formula; symmetry; theory; Drude plasma energy ħΩ_p [eV]
Y₄RhAgAu₂; R-3m; ML-DFT (r2SCAN); 4.88
TaTcMo₃Rh₉; R-3m; ML-DFT (r2SCAN); 4.43
Ni₂VPb; I4/mmm; ML-DFT (r2SCAN); 2.93
Sc₂MnAlBi; P-6m2; ML-r2SCAN+rVV10; 2.19
Ir₂SbAl₂; I4/mmm; ML-DFT (r2SCAN); 5.30
Sc₃Ni₈Pt; R3m; ML-DFT (r2SCAN); 2.64
SrAu₂Si; R-3m; ML-DFT (r2SCAN); 5.44
Ca2MgGa3SiIr4; Cm; ML-DFT (r2SCAN); 3.84